{"formula": "Ag3 Ga1 Pd4", "sg": "#139", "xc": "ML-DFT-r2SCAN", "D(E_F) [per eV per atom]": 0.240}
{"formula": "Ir2 Y2 Zn1", "sg": "#15", "xc": "ML-DFT-r2SCAN", "D(E_F) [per eV per atom]": 0.393}
{"formula": "Hf1 Mo8 V2", "sg": "#12", "xc": "ML-DFT-r2SCAN", "D(E_F) [per eV per atom]": 0.537}
{"formula": "B2 Fe2 Rh1", "sg": "#127", "xc": "ML-DFT-r2SCAN", "D(E_F) [per eV per atom]": 0.503}
{"formula": "Al2 Ti2 W1", "sg": "#127", "xc": "ML-DFT-r2SCAN", "D(E_F) [per eV per atom]": 0.607}
{"formula": "N1 P2 V6", "sg": "#12", "xc": "ML-DFT-r2SCAN", "D(E_F) [per eV per atom]": 0.629}
{"formula": "As3 Mn1 Rh4", "sg": "#81", "xc": "ML-DFT-r2SCAN", "D(E_F) [per eV per atom]": 0.351}
{"formula": "S1 Sc2 Si1", "sg": "#63", "xc": "ML-DFT-r2SCAN", "D(E_F) [per eV per atom]": 0.447}
{"formula": "Sc5SnS8", "sg": "Cm", "xc": "ML-DFT-r2SCAN", "D(E_F) [per eV per atom]": 0.171}
{"formula": "Mn2 Tm1", "sg": "#194", "xc": "ML-DFT-r2SCAN", "D(E_F) [per eV per atom]": 0.703}
{"formula": "Al5 Pt3 Sr2", "sg": "#72", "xc": "ML-DFT-r2SCAN", "D(E_F) [per eV per atom]": 0.406}
{"formula": "Co12 Ho2 P7", "sg": "#174", "xc": "ML-DFT-r2SCAN", "D(E_F) [per eV per atom]": 0.345}